Read every value below as a machine-learned estimate of what the stated method would give, not as a calculation or measurement. Some random noise has been added.

If you need the interstitial binding energy (relative to the existing neutral cluster and a distant neutral interstitial, positive if bound) for a vacancy decorated with four Sb on adjacent substitutional sites in diamond cubic elemental silicon after capturing Cr at an interstitial site, ML-predicted HSE gives 1.38 eV.
When the Cd(0001)/B-terminated Mo2B(001) interface with H at 0.80 monolayer coverage (remark: this method has passed no lab check, and failed one on pairs that react) is treated with ML-predicted r2SCAN+rVV10, the separation energy per unit area (after relaxation, impurity kept on the side that minimizes the energy) is 1.12 J/m2.
If ML-predicted r2SCAN+rVV10 is used for Ni2Si(210) coated with Cu(111), with an amount of Cl equivalent to 0.27 ML at the boundary (remark: this method has passed no lab check, and failed one on pairs that react), the resulting relaxed work of separation (impurity left on the energetically preferred surface) is 0.6 J/m2.
Based on ML-predicted HSE, the pair binding energy (neutral pair from neutral constituents, positive means attraction) for an O vacancy next to P replacing O in rutile (TiO2) is estimated at 1.7 eV.
The ML-predicted HSE value of the binding energy (positive if they attract) (between neutral defects) for Na on Zn's site next to interstitial N in wurtzite ZnO (P63mc) is 1.7 eV.
ML-predicted HSE puts the Eb (energy cost of separating the pair) for neutral defects for an O interstitial defect adjacent to a Mo interstitial defect (O_i–Mo_i) in 2H-tungsten(IV) selenide (P6_3/mmc) at 1.6 eV.
In ML-predicted HSE, the trap binding energy (last interstitial only, all species neutral, positive if trapped) associated with interstitial Mn added to the Sb3V complex in Si is about 2.1 eV.
Our ML-predicted HSE estimate of the pairing energy for neutral defects (energy released on pairing) for Ni on Ge's site next to interstitial Fe in diamond-cubic Ge (Fd-3m) is about 1.5 eV.
The entry for Tl(0001) bonded to LiYF4(112) with S at a dose of 1.3e15 cm^-2 in between (remark: this method failed a lab check: a work of adhesion's change between two substrates) records the ML-predicted r2SCAN+rVV10 work of separation after relaxation as 0.5 J/m2.
In the ML-predicted HSE description of the P-C pair (P(C)–C(i)) in cubic diamond (carbon), the binding energy for neutral defects (> 0 is attractive) is 3.19 eV.
